Estimated by a model fitted to DFT

According to ML-estimated HSE06, a nearest-neighbor pair of a lithium atom at an interstitial site and a V_O vacancy in sinoite (Si2N2O) (remark: shallow levels aren't counted) has a transition level above valence band (+3/+1) of 0.45 eV. At the surrogate HSE06 level, substitutional Sn on the La site directly beside Cl at a site normally held by O in hexagonal La2O3 (remark: shallow levels aren't counted) shows a (0/-2) level measured from the valence band maximum of 4.61 eV. According to ML-predicted HSE06, Ga on As's site next to Mg on Ga's site in zinc-blende GaAs in F-43m (remark: shallow levels aren't counted) has a location of ε(0/-1) above the valence band edge of 0.54 eV. According to ML-estimated HSE06, the first-neighbour pair formed by the Be interstitial and the S_N substitutional defect in hexagonal GaN (remark: shallow levels aren't counted) has a (+3/+1) level measured from the valence band maximum of 2.82 eV. At the surrogate HSE06 level, Sc on the Ge sublattice immediately neighbouring a vacant Ge site in argutite (GeO2) (remark: shallow levels aren't counted) shows a transition level above valence band (-1/-3) of 1.97 eV. According to ML-predicted HSE06, nitrogen on the silicon site next to a lithium interstitial in c-Si (remark: shallow levels aren't counted) has a +1/0 thermodynamic level (from VBM) of 0.01 eV. At the surrogate HSE06 level, the Hf_B-Cu_i pair in hexagonal BN (remark: shallow levels aren't counted) shows a E(+3/+2) − E_VBM of 0.05 eV. According to ML-estimated HSE06, nitrogen at the oxygen position adjacent to an interstitial vanadium atom in baddeleyite-type hafnium oxide (remark: shallow levels aren't counted) has an E(+/0) - E_VBM of 3.56 eV. At the ML-HSE06 level, magnesium on the aluminum site beside a Li_Al substitution in alpha-Al2O3 (remark: shallow levels aren't counted) shows a ε(-1/-2) − E_V of 1.71 eV. At the surrogate HSE06 level, Ca on W's site next to Zr on W's site in 2H-WS2 in P63/mmc (remark: shallow levels aren't counted) shows a thermodynamic charge transition level (-1/-2) from the valence band of 0.74 eV. At the ML-predicted HSE06 level, the Nb_Si-Mn_i pair in beta-Si3N4 (remark: shallow levels aren't counted) shows a transition level above valence band (+2/+1) of 2.05 eV. According to estimated HSE06, Mg at a Si site paired with Si in place of one C atom in 4H-SiC (remark: shallow levels aren't counted) has a +2/0 thermodynamic level (from VBM) of 0.92 eV. At the ML-HSE06 level, La substituting for Zn with Ag substituting for Zn as its nearest neighbour in zinc-blende ZnTe (remark: shallow levels aren't counted) shows a +1/0 level relative to the VBM of 0.03 eV. At the ML-estimated HSE06 level, the Al-on-N substitution paired with a vacant Al site at nearest-neighbour distance in wurtzite AlN in P63mc (remark: shallow levels aren't counted) shows a ε(-2/-3) referenced to the valence band edge of 4.96 eV. According to surrogate HSE06, substitutional As on the Ga sublattice beside Al in place of one Ga atom in beta-Ga2O3 in C2/m (remark: shallow levels aren't counted) has a +2/0 ionization level above the VBM of 2.9 eV. At the estimated HSE06 level, P on the O site beside P on the O site in α-quartz SiO2 (remark: shallow levels aren't counted) shows a ε(+3/+2) referenced to the valence band edge of 0.06 eV. At the ML-HSE06 level, the Se_O substitutional defect and the H interstitial on neighbouring sites in rutile (TiO2) (remark: shallow levels aren't counted) shows a +6/+5 thermodynamic level (from VBM) of 0.25 eV. According to ML-estimated HSE06, C on O's site next to Li on Mg's site in rock-salt MgO (remark: shallow levels aren't counted) has a +3/+1 thermodynamic level (from VBM) of 2.2 eV. At the surrogate HSE06 level, S at a site normally held by O paired with Si substituting for Zr at nearest-neighbour distance in monoclinic ZrO2 (remark: shallow levels aren't counted) shows an energy of the +4/+2 transition above the valence band top of 1.81 eV. According to ML-predicted HSE06, Ga substituting for Zn and interstitial Cr side by side in wurtzite ZnO (remark: shallow levels aren't counted) has a location of ε(+3/+2) above the valence band edge of 0.97 eV. At the ML-predicted HSE06 level, In on the Si sublattice with Mg on the Hf sublattice as its nearest neighbour in zircon-type HfSiO4 (remark: shallow levels aren't counted) shows a thermodynamic charge transition level (-2/-3) from the valence band of 1.97 eV.